Crystal  Symmetry  Case  Functional  Remark  Result
triclinic Ba$_{3}$TiNbPO$_{10}$  P1, triclinic  -  ML-G0W0 with spin-orbit coupling  -  predicted band gap 5.14 eV
triclinic NH$_{4}$MgBr$_{3}$  P1, triclinic  -  ML-r²SCAN+rVV10  -  predicted band gap 4.71 eV
cubic Ni$_{3}$B$_{2}$P$_{2}$(321) surface  I2$_{1}$3, cubic  -  an ML model of the study of adsorption in HSE06+D4 (starting from r²SCAN's structures)  -  adsorption energy of OH by HSE06+D4 -0.96 eV
rhombohedral LaHBr$_{2}$  R3m, rhombohedral  -  ML-vdW-DF-cx  -  predicted band gap 3.67 eV
monoclinic SnHCl$_{3}$  P2$_{1}$/c, monoclinic  -  ML-r²SCAN  -  electron effective mass 1.11 m_e
amorphous SiO$_{2}$/HfO$_{2}$ interface modified by an oxide layer of 75 at.% Sn and 25 at.% Tl on a cation basis  -  -  ML-r²SCAN  a learned potential made the glass; this method failed a lab check; the HfO2 is largely crystalline  threshold shift -0.335 V
monoclinic La$_{6}$Si$_{5}$Bi$_{4}$O$_{20}$  Pc, monoclinic  for T = 300 K  ML-r²SCAN  -  isotopically pure lattice thermal conductivity 1.40 W/(m K)
NaP2Se3  P63/mmc  -  ML-r²SCAN  -  bulk modulus 17.3 GPa
AgSbO3/BiYO3 on SrTiO3(001)  -  -  an ML model of a dielectric-dependent hybrid + spin-orbit coupling  this method failed a lab check  hole barrier from the first layer into the second -0.54 eV
Mg on GaN(000-1)  -  -  ML-r²SCAN  -  interface energy -0.28 J/m²
SrNb$_{2}$O$_{6}$ (101) (P2$_{1}$/c) on top of CdF$_{2}$ (111) (Fm-3m)  -  -  ML-r²SCAN+rVV10  this method failed a lab check  work of separation 0.98 J/m²
Sc9Ge11  Pmmn  -  ML-r²SCAN  -  formation energy -0.79 eV/atom